Q: What does ML-r²SCAN+rVV10 with HSE06 band edges give for monolayer α-In2Se3 (tetrahedral In down) on PdTe2 (remark: this method failed a lab check)?
A: The electron barrier is 0.70 eV.

Task: estimate the ML-DFT-r2SCAN result for the a-SiO$_{2}$/a-HfO$_{2}$ heterostructure with a ternary oxide interlayer of 50 cation% Bi and 50 cation% La (remark: a learned potential made the glass; this method failed a lab check; the HfO2 is largely crystalline).
Answer: threshold shift -0.713 V

Task: estimate the ML-DFT-r2SCAN result for SnAu$_{6}$AgLa$_{2}$ in C2/m.
Answer: plasma frequency 3.68 eV

Q: What does ML-r²SCAN and r²SCAN+rVV10 give for C$_{3}$H$_{6}$IN$_{3}$S$_{2}$ in C2/c?
A: The static dielectric constant is 5.36.

Q: What does ML-r²SCAN+U give for AlMgO3 in P-1?
A: The bulk modulus is 164 GPa.

Task: estimate the ML-DFT-r2SCAN result for a dilute Ti solute in Hf in P63/mmc.
Answer: heat of solution from its element 0.21 eV

Task: estimate the ML-r²SCAN+rVV10 and HSE06 result for Ga$_{4}$MnBeTe$_{8}$ in P$\bar{4}$.
Answer: static dielectric constant 10.6

Task: estimate the ML-DFT-r2SCAN result for the CsI (211) surface in Fm$\bar{3}$m.
Answer: surface energy 0.12 J/m2

Task: estimate the ML-DFT-r2SCAN result for Ni$_{2}$CoFe$_{3}$Ti$_{4}$Hf$_{2}$ in P3.
Answer: formation energy -0.27 eV/atom

Task: estimate the ML model of a learned potential result for amorphous Se50Ta35Y15 oxide.
Answer: density 5.02 g/cm³

Q: What does ML-DFT-r2SCAN give for the YGdSr$_{2}$H$_{10}$ ($\bar{2}$11) surface in P1?
A: The ionization potential is 5.00 eV.

Q: What does ML-DFT-r2SCAN give for the Ru$_{2}$Mn$_{2}$Cu$_{3}$SrO$_{12}$ (001) surface in C2/m?
A: The adsorption energy of H2O by r2SCAN is -1.14 eV.